At the ML-HSE06 level, $\mathrm{Te_{Ge}}$ in CdZnGe$_2$As$_4$ (I$\bar{4}$, #82) (remark: further charges may be stable) shows a transition level above valence band (0/-1) of 1.12 eV.
At the ML-HSE06 level, $\mathrm{Gd_{Ca}}$ in CaGa$_2$S$_4$ (Fddd, #70) (remark: further charges may be stable; 4f levels left out) shows a transition level above valence band (0/-1) of 3.58 eV.
According to ML-HSE06, C on P's site in KSi3As2P (Pbam) (remark: further charges may be stable) has a transition level above valence band (0/-1) of 0.42 eV.
At the ML-HSE06 level, $\mathrm{O_{Zr}}$ in MgZrN$_2$ (R$\bar{3}$m, #166) (remark: further charges may be stable) shows a transition level above valence band (0/-1) of 1.37 eV.
At the ML-r²SCAN+rVV10 with HSE06 band edges level, Cs vacancy in Cs3AgTe2 (R-3c) (remark: further charges may be stable) shows a transition level above valence band (0/-1) of 0.82 eV.
At the ML-r²SCAN with HSE06 band edges level, $\mathrm{N_{O}}$ in NaLi$_3$SiO$_4$ (I4$_1$/a, #88) (remark: further charges may be stable) shows a transition level above valence band (0/-1) of 3.20 eV.
According to ML-HSE06, Si on Zr's site in ZrO2 (P21/c) (remark: further charges may be stable) has a transition level above valence band (0/-1) of 4.58 eV.
At the ML-r²SCAN with HSE06 band edges level, $\mathrm{Mg_{Ga}}$ in ZnGa$_2$S$_4$ (I$\bar{4}$, #82) (remark: further charges may be stable) shows a transition level above valence band (0/-1) of 0.67 eV.
At the ML-r²SCAN with HSE06 band edges level, $\mathrm{Se_{S}}$ in RhSnS (P2$_1$/c, #14) (remark: further charges may be stable) shows a transition level above valence band (0/-1) of 0.67 eV.
According to ML-DD-RSH-CAM, As on S's site in HfS3 (Cmcm) (remark: further charges may be stable) has a transition level above valence band (0/-1) of 1.44 eV.
According to ML-DD-RSH-CAM, O vacancy in HfMg3Nb2PtO12 (C2/c) (remark: further charges may be stable) has a transition level above valence band (0/-1) of 3.99 eV.
At the ML-DD-RSH-CAM level, $\mathrm{Al_{Mg}}$ in LaMg$_3$Bi$_3$ (R$\bar{3}$, #148) (remark: further charges may be stable) shows a transition level above valence band (0/-1) of 0.98 eV.
According to ML-r²SCAN+rVV10 with HSE06 band edges, S vacancy in CaZn3S4 (I-42m) (remark: further charges may be stable) has a transition level above valence band (0/-1) of 3.04 eV.
At the ML-HSE06 level, $\mathrm{Cd_{S}}$ in CdBeS$_2$ (I$\bar{4}$2d, #122) (remark: further charges may be stable) shows a transition level above valence band (0/-1) of 3.21 eV.
According to ML-HSE06, $\mathrm{V_{O}}$ in HfTeO$_5$ (P$\bar{1}$, #2) (remark: further charges may be stable) has a transition level above valence band (0/-1) of 3.25 eV.
According to ML-HSE06, $\mathrm{As_{Se}}$ in Zn$_3$Al$_2$Se$_6$ (R3, #146) (remark: further charges may be stable) has a transition level above valence band (0/-1) of 0.87 eV.
At the ML-HSE06 level, $\mathrm{V_{Ga}}$ in Zn$_2$Ga$_4$SiCN$_8$ (I$\bar{4}$2m, #121) (remark: further charges may be stable) shows a transition level above valence band (0/-1) of 1.44 eV.
According to ML-DD-RSH-CAM, a Mn substitutional on Y in Y$_{2}$Hf$_{2}$O$_{5}$Se$_{2}$ (#139) (remark: further charges may be stable) has a transition level above valence band (0/-1) of 0.42 eV.
At the ML-HSE06 level, $\mathrm{Ge_{Y}}$ in Y$_2$W$_3$O$_{12}$ (Pbcn, #60) (remark: further charges may be stable) shows a transition level above valence band (0/-1) of 3.76 eV.
At the ML-r²SCAN with HSE06 band edges level, Cu on Mg's site in MgTi2O5 (Cmcm) (remark: further charges may be stable) shows a transition level above valence band (0/-1) of 3.31 eV.
At the ML-r²SCAN with HSE06 band edges level, interstitial N in GaAlN2 (Pmn21) (remark: further charges may be stable) shows a transition level above valence band (0/-1) of 2.70 eV.
According to ML-DD-RSH-CAM, $\mathrm{N_{S}}$ in Ba$_2$GeTe$_2$S$_2$ (P2$_1$/m, #11) (remark: further charges may be stable) has a transition level above valence band (0/-1) of 0.79 eV.
At the ML-r²SCAN+rVV10 with HSE06 band edges level, $\mathrm{Mg_{Al}}$ in ZnAlSbTe (R3m, #160) (remark: further charges may be stable) shows a transition level above valence band (0/-1) of 0.03 eV.
At the ML-r²SCAN with HSE06 band edges level, interstitial Nb in BNbO4 (Pnc2) (remark: further charges may be stable) shows a transition level above valence band (0/-1) of 4.08 eV.